Estimates for ideal, clean interfaces

crystal & method & remark & work of separation [J/m^2] \\
\hline
Fm-3m Co(110) on P-3m1 Sb2Te(0001) & ML-r2SCAN+rVV10 & - & 2.1 \\
CsAuCl3(001)/CaWO4(001) interface & ML-r2SCAN+rVV10 & - & 0.2 \\
Ni2Si(101)/RbSmS2(0001) interface & ML-r2SCAN+rVV10 & this method failed a lab check: work of separation & 0.5 \\
F-43m CuI(111)A on P63mc CdS(0001)A & ML-r2SCAN+rVV10 & - & 0.6 \\